All values below are estimates from a machine-learned model of what the named method would give, not calculations or measurements. Some random noise has been added.

Estimated binding energy Eb for neutral defects (positive = bound) for P replacing Si paired with Co replacing Si in zinc-blende SiGe (long-range-ordered alloy) (ML-predicted HSE06): 1.54 eV.
With ML-predicted r²SCAN+rVV10, the relaxed work of separation (cost per unit area of detaching the film, with the impurity on the more favourable face) for Sn(100) in contact with LaGaO$_{3}$(120) (orthorhombic perovskite type) across an interface containing F at 1.25 monolayer coverage (remark: this method failed a lab check: a work of adhesion's change between two substrates) is 1.19 J/m2.
In the case of Cu on Ge's site next to Mg on Si's site in zinc-blende SiGe (F-43m, an ordered alloy), the pair binding energy (neutral pair from neutral constituents, positive means attraction) from ML-predicted HSE06 is 1.4 eV.
Within the ML-predicted HSE06 approximation, the binding energy Eb (neutral pair from neutral constituents, positive if bound) for the H–Si complex (H_P–Si_Ga) in GaP takes the value 1.66 eV.
The entry for the complex formed when a single S interstitial joins a monovacancy with two Al substituted in its first shell in diamond-cubic germanium (Fd-3m, No. 227) records the ML-predicted HSE06 interstitial trapping energy (energy before capture minus energy after, neutral charge states throughout) as about 4.8 eV.
The entry for the Ta–Br complex (Ta$_{\mathrm{Ge}}$–Br$_{\mathrm{Ge}}$) in zinc-blende GeSi (F-43m, no. 216, long-range-ordered alloy) records the ML-predicted HSE06 association energy (> 0 is attractive) for neutral defects as about 1.1 eV.
For interstitial Li next to interstitial O in zinc-blende SiGe (F-43m, an ordered alloy), the binding energy Eb (neutral defects, energy cost of separating the pair) expected from ML-predicted HSE06 is 0.8 eV.
If you need the E_b for neutral defects (positive = bound) for the (S(C) + Liᵢ) complex in 4H-carborundum, ML-predicted HSE06 gives 0.61 eV.
For interstitial Na at an interface site in the Ta$_{0.7}$Ga$_{0.3}$O$_{2.2}$/Si(100) stack (remark: an idealized interface; a learned potential made the glass), we find the ML-predicted r2SCAN dopant segregation energy (positive if the dopant prefers the semiconductor interior to every interface site) to be -3.72 eV.
Method: ML-predicted r2SCAN; property: segregation energy (negative when the best interface site is more stable than a site inside the semiconductor); structure: an interface between ScNi$_{2}$Ga and Si(111) containing one Fe atom in an interstitial position (remark: an idealized interface); value: -2.6 eV.
Note that the ML-predicted r2SCAN work of adhesion (energy per area to part the interface into relaxed surfaces, leaving the impurity where the energy is lower) for Pb(111)/La$_{2}$SiO$_{5}$(100) (X1 oxyorthosilicate type) with 7.6e14 F atoms per square centimetre between film and substrate (remark: not checked against measurements) is 0.8 J/m2.
The full dissociation energy (cost of separating the cluster into a vacancy and individual dopants, all neutral) that ML-predicted HSE06 assigns to a monovacancy with two Mg and one C substituted in its first shell in Si (elemental silicon) is about 4.3 eV.
The bulk-to-interface segregation energy obtained with ML-predicted r2SCAN for an interstitial Ti atom at an interface site in the Ta$_{2}$Ni/Ge(100) stack (remark: an idealized interface) is -2.32 eV.
The ML-predicted r2SCAN number for the work of adhesion (energy per area to part the interface into relaxed surfaces, leaving the impurity where the energy is lower) of Co(0001) on Mo$_{2}$C(101) (ζ-Fe2N type) with 1.3e15 atoms/cm² of S between them (remark: not checked against measurements) is 2.4 J/m2.
Here the binding energy (positive if they attract) (between neutral defects) for La_Al-Sb_Al in zinc blende AlAs (F-43m, cubic) is given by ML-predicted HSE06 as about 0.2 eV.
[ML-predicted r2SCAN] The relaxed separation work (lower of the values for leaving the impurity on the film or on the substrate) for a layer of Ag(111) on a substrate of Si-terminated V$_{3}$Si(111) (A15 type) with Mn at a dose of 9.7e14 cm^-2 sandwiched between them (remark: not checked against measurements) is 2.0 J/m2.
